Estimated by a model fitted to DFT

HfO2 (space group Pca21), K_Hf-K_Hf complex; ML-HSE06 (remark: shallow levels aren't counted); transition level below conduction band (0/-2): 4.86 eV
SiC (space group F-43m), C-site Zr with an adjacent C vacancy with charge +1, 3C; estimated r2SCAN; activation energy for migration: 5.4 eV
β-Si3N4, Ba_Si-Ti_Si complex; estimated HSE06; fixed-charge binding energy (q = +1): 0.62 eV
C-type Y2O3, Ca on Y's site next to Cu on Y's site; estimated HSE06; binding energy (positive if they attract) (Ca_Y(-1) + Cu_Y(-1) → Ca_Y–Cu_Y(-2)): 0.04 eV
fluorite CeO2, one Co atom in an interstitial position as a nearest neighbour of the Cu-on-Ce substitution; ML-estimated HSE06 (remark: shallow levels aren't counted); E(+3/+2) − E_VBM: 0.53 eV
monoclinic ZrO2, Cd on Zr's site next to K on Zr's site; ML-estimated HSE06; binding energy associated with Cd_Zr(0) + K_Zr(+1) → Cd_Zr–K_Zr(+1): 1.16 eV
Hf0.5Zr0.5O2 in hafnia's polar orthorhombic form, with Hf and Zr in alternate (001) planes, Ga_Hf substitutional defect and O at an interstitial site side by side; estimated HSE06 (remark: shallow levels aren't counted); ε(-3/-5) above the valence band maximum: 5.36 eV
beta-Ga2O3 (space group C2/m), Ti occupying one Ga site in the first coordination shell of the Ti-on-Ga substitution; estimated HSE06; complex binding energy, Ti_Ga(0) + Ti_Ga(0) → Ti_Ga–Ti_Ga(0): 0 eV
SiO2, +3 state of As interstitial, α-quartz; surrogate r2SCAN; migration barrier: 0.55 eV
Ge (space group Fd-3m), P hopping via vacancies, diamond-cubic, on Ge's site, paired with a vacancy of Ge, charge -1; ML-estimated HSE06; kinetic barrier to long-range diffusion: 1.53 eV
wurtzite ZnO, phosphorus at an oxygen site paired with a vacant oxygen site; ML-estimated HSE06; binding energy (positive if they attract) (Fermi level at the conduction band's bottom): 0.35 eV
wurtzite GaN, Ge occupying one Ga site paired with interstitial Na at nearest-neighbour distance; surrogate HSE06 (remark: shallow levels aren't counted); distance of the +2/0 level below the conduction band: 0.06 eV
zinc-blende AlAs, La_i^+1; ML-predicted HSE06; energy barrier for diffusion (excluding formation): 1.61 eV
zinc-blende ZnS, Sb interstitial in the +1 charge state; ML-predicted r2SCAN; hopping barrier for long-range diffusion: 0.72 eV
α-Al2O3, Be on the Al site next to Ta substituting for Al; ML-predicted HSE06 (remark: shallow levels aren't counted); E(+3/+2) − E_VBM: 0.12 eV
diamond cubic Si (space group Fd3̄m), silver substitutional next to an interstitial vanadium atom; surrogate HSE06; association energy (Ag_Si⁻ + vanadiumᵢ⁺ -> (Ag_Si-vanadiumᵢ)⁰, energy cost of separating the pair): 1.85 eV
hexagonal La2O3, C_La-Re_La complex; estimated HSE06 (remark: shallow levels aren't counted); transition level above valence band (+3/+2): 3.23 eV
ZB InP, complex of one Mg atom in place of a host In atom and the Hf_In substitutional defect at nearest-neighbour separation; surrogate HSE06; complex binding energy for total charge 0: 0.29 eV
h-BN (space group P63/mmc), single W atom replacing B paired with the O_N substitutional defect at nearest-neighbour distance; ML-HSE06; binding energy associated with O_N(+1) + W_B(+2) → O_N–W_B(+3): -1.62 eV
2H-AlN, 1NN complex of the Zn_Al substitutional defect with a single Mn atom replacing Al; estimated HSE06 (remark: shallow levels aren't counted); 0/-1 level, VBM-referenced: 1.85 eV
orthorhombic Si2N2O, Zr at a site normally held by Si next to an extra C atom between lattice sites; surrogate HSE06; binding energy of the pair in charge state -1: 1.06 eV
B1 MgO, first-neighbour pair formed by one C atom in place of a host O atom and a single O vacancy; surrogate HSE06; binding energy of the pair in charge state -1: 0.65 eV
rhombohedral YOF, Ti_Y–V_Y pair with charge -2; ML-estimated r2SCAN; activation energy for migration: 3.14 eV
rutile TiO2, Sc occupying one Ti site next to an interstitial Ti atom; surrogate HSE06 (remark: shallow levels aren't counted); +2/+1 level, VBM-referenced: 3.01 eV
ordered crystalline indium gallium zinc oxide, migration of the vanadium interstitial, charge state +4; ML-estimated HSE06 hybrid DFT; migration barrier: 1.46 eV
2H-WSe2, first-neighbour pair formed by an interstitial H atom and a single Ni atom replacing W; ML-estimated HSE06; pair binding energy (Ni_W(-2) + H_i(+1) → Ni_W–H_i(-1)): 1.25 eV
tungstenite (WS2) (space group P63/mmc), Cu at a W site paired with substitutional N on the S sublattice; ML-HSE06 (remark: shallow levels aren't counted); energy of the 0/-1 transition above the valence band top: 0.29 eV
cassiterite (SnO2), F_O-Ge_Sn complex; surrogate HSE06; binding energy for F_O(+1) + Ge_Sn(0) → F_O–Ge_Sn(+1): 0.16 eV
diamond (C), complex of Ni occupying one C site and an extra C atom between lattice sites at nearest-neighbour separation; estimated HSE06 (remark: shallow levels aren't counted); thermodynamic charge transition level (0/-1) from the valence band: 2.77 eV
BeO (space group P63mc), vacancy-mediated titanium diffusion, wurtzite, on Be's site, paired with a vacancy of Be, charge -2; surrogate r2SCAN; migration barrier: 2.2 eV
zinc-blende GaAs, Si_Ga substitutional defect in the first coordination shell of an extra C atom between lattice sites; ML-estimated HSE06; binding energy (positive if they attract) (Fermi level at mid-gap): 0.48 eV
fluorite calcium fluoride, complex of Ca-site Ga and a vanadium interstitial; surrogate HSE06 (remark: shallow levels aren't counted); (2-/-) thermodynamic transition level above the valence band edge: 8.57 eV